Surrogate-model predictions

1. HfZrO₄ in Pc, (Crᵢ + Naᵢ) complex, alloy in an ordered configuration: surrogate HSE06 binding energy (positive if they attract) (Cr_i(+4) + Na_i(+1) → Cr_i–Na_i(+5)) -0.34 eV
2. InGaZnO4 in P2/m, pair made of a substitutional B impurity at the Zn site and an interstitial Be atom, modeled as an ordered alloy: surrogate HSE06 binding energy (positive if they attract) (B_Zn(+1) + Be_i(+2) + 2 e⁻ → B_Zn–Be_i(+1)) 0.09 eV
3. m-ZrO₂, (Ca_Zr + Vac_Zr) complex: estimated HSE06 binding energy (positive if they attract) (between neutral defects) 1.23 eV
4. monoclinic HfO₂ in P2₁/c, (Li_Hf + Vac_Hf) complex: estimated HSE06 binding energy (positive if they attract) (Li_Hf(-1) + v_Hf(0) → Li_Hf–v_Hf(-1)) 1.42 eV
5. molybdenite (MoS₂) in P6₃/mmc, (Ca_Mo + Hᵢ) complex: estimated HSE06 binding energy (positive if they attract) (Fermi level at the conduction band's bottom) 0.66 eV
6. β-Si₃N₄, (Mg_Si + Na_Si) complex: ML-HSE06 binding energy (positive if they attract) (Mg_Si(0) + Na_Si(0) → Mg_Si–Na_Si(0)) 1.97 eV
7. theta-Al₂O₃, (C_Al + F_O) complex: estimated HSE06 binding energy (positive if they attract) (C_Al(0) + F_O(+1) → C_Al–F_O(+1)) 0.98 eV
8. alpha-GaN, (Y_Ga + Beᵢ) complex: ML-estimated HSE06 binding energy (positive if they attract) (Y_Ga(0) + Be_i(+2) → Y_Ga–Be_i(+2)) 0.37 eV
9. 4H-SiC in P6₃mc, (Pt_Si + Si_C) complex: ML-HSE06 binding energy (positive if they attract) (Pt_Si(+1) + Si_C(0) → Pt_Si–Si_C(+1)) 1.74 eV
10. BN in F-43m, Zn on B's site next to interstitial Fe: ML-HSE06 binding energy (positive if they attract) (between neutral defects) 4.62 eV
11. cubic GaAs, (Lu_Ga + Sc_Ga) complex: ML-HSE06 binding energy (positive if they attract) (Lu_Ga(0) + Sc_Ga(0) → Lu_Ga–Sc_Ga(0)) -0.02 eV
12. zinc-blende ZnSe in F-43m, Ge on Zn's site next to Si on Zn's site: ML-HSE06 binding energy (positive if they attract) (between neutral defects) 0.37 eV
13. β-Ga₂O₃, (Ag_Ga + Al_Ga) complex: ML-predicted HSE06 binding energy (positive if they attract) (Ag_Ga(-2) + Al_Ga(0) → Ag_Ga–Al_Ga(-2)) 0.06 eV
14. w-AlN, (As_N + Ti_Al) complex: surrogate HSE06 binding energy (positive if they attract) (As_N(+2) + Ti_Al(+1) → As_N–Ti_Al(+3)) -0.63 eV
15. low quartz (SiO₂), (Al_Si + Zn_Si) complex: surrogate HSE06 binding energy (positive if they attract) (Al_Si(0) + Zn_Si(0) → Al_Si–Zn_Si(0)) 1.19 eV
16. diamond (C), (Liᵢ + Naᵢ) complex: estimated HSE06 binding energy (positive if they attract) (Li_i(+1) + Na_i(+1) → Li_i–Na_i(+2)) -0.59 eV